## Sc2Te3 [Fddd], Sb on Te's site
ML-DD-RSH-CAM results
remark: further charges may be stable
E(0/-) - E_VBM: 0.0 eV

## MgSiAsP [Cc, #9], Ni-on-Si substitution (Ni(Si))
ML-DD-RSH-CAM results
remark: further charges may be stable
E(0/-) - E_VBM: 0.7 eV

## LaCoO3 [C2/c, #15], F-on-O substitution (F(O))
ML-r2SCAN with HSE06 band edges results
remark: further charges may be stable
E(0/-) - E_VBM: 2.3 eV

## MgSiAs2 [Pna21], Mg vacancy
ML-DFT-HSE06 results
remark: further charges may be stable
E(0/-) - E_VBM: 0.4 eV

## Ba2SF2 [I4/mmm], S on F's site
ML-DD-RSH-CAM results
remark: further charges may be stable
E(0/-) - E_VBM: 1.8 eV

## CaAu2O4 [I4_1/a, #88], Cl-on-O substitution (Cl(O))
ML-r2SCAN with HSE06 band edges results
remark: further charges may be stable
E(0/-) - E_VBM: 2.9 eV

## melilite-type Ba2MgGe2O7, C-on-O substitution (C(O))
ML-DFT-HSE06 results
remark: further charges may be stable
E(0/-) - E_VBM: 3.5 eV

## NaGaCr2O8 [C2/m, #12], antisite Na on the Ga sublattice (Na(Ga))
ML-DFT-HSE06 results
remark: further charges may be stable
E(0/-) - E_VBM: 1.1 eV

## C6H4N2S3 [Cc], interstitial N
ML-r2SCAN with HSE06 band edges results
remark: further charges may be stable
E(0/-) - E_VBM: 1.8 eV

## BaSiO3 [P-1, #2], P-on-Si substitution (P(Si))
ML-DFT-HSE06 results
remark: further charges may be stable
E(0/-) - E_VBM: 4.8 eV

## BiSb7Te12 [C2/m, #12], Sn-on-Bi substitution (Sn(Bi))
ML-r2SCAN+rVV10 with HSE06 band edges results
remark: further charges may be stable
E(0/-) - E_VBM: 0.0 eV

## As2Se3 [C2/m, #12], Ge-on-As substitution (Ge(As))
ML-DD-RSH-CAM results
remark: further charges may be stable
E(0/-) - E_VBM: 0.5 eV

## Ra2InO3F [P4/nmm, #129], missing F atom (v(F))
ML-r2SCAN with HSE06 band edges results
remark: further charges may be stable
E(0/-) - E_VBM: 3.1 eV

## Rb3Pb2PaS6 [C2/m], Mg on Pb's site
ML-DFT-HSE06 results
remark: further charges may be stable
E(0/-) - E_VBM: 2.5 eV

## ordered W0.5Mo0.5Se2 [Cmm2, #35], Ce-on-W substitution (Ce(W))
ML-r2SCAN+rVV10 with HSE06 band edges results
remark: further charges may be stable
E(0/-) - E_VBM: 0.3 eV

## TlHP2O6 [P-1, #2], Mg-on-Tl substitution (Mg(Tl))
ML-DD-RSH-CAM results
remark: further charges may be stable
E(0/-) - E_VBM: 5.6 eV

## COCr [P2_13, #198], N-on-C substitution (N(C))
ML-r2SCAN with HSE06 band edges results
remark: further charges may be stable
E(0/-) - E_VBM: 1.9 eV

## Al2Zn3Si2SnAs8 [P3, #143], Mg-on-Al substitution (Mg(Al))
ML-DFT-HSE06 results
remark: further charges may be stable
E(0/-) - E_VBM: 0.0 eV

## Mg3V2O8 [R-3m, #166], Ni-on-Mg substitution (Ni(Mg))
ML-DD-RSH-CAM results
remark: further charges may be stable
E(0/-) - E_VBM: 5.5 eV

## C30H38S12 [P-1, #2], antisite C on the S sublattice (C(S))
ML-DD-RSH-CAM results
remark: further charges may be stable
E(0/-) - E_VBM: 2.6 eV

## Ag4CdSi2S7 [Cc, #9], Co-on-Cd substitution (Co(Cd))
ML-DFT-HSE06 results
remark: further charges may be stable
E(0/-) - E_VBM: 1.9 eV

## K4Ra3H10 [Cmce], H vacancy
ML-DD-RSH-CAM results
remark: further charges may be stable
E(0/-) - E_VBM: 4.6 eV

## ordered CuInSe0.5S1.5 [C2, #5], Zn-on-In substitution (Zn(In))
ML-DFT-HSE06 results
remark: further charges may be stable
E(0/-) - E_VBM: 0.0 eV

## ordered Al0.5Ga0.5N [I-42d, #122], C-on-N substitution (C(N))
ML-DFT-HSE06 results
remark: further charges may be stable
E(0/-) - E_VBM: 1.5 eV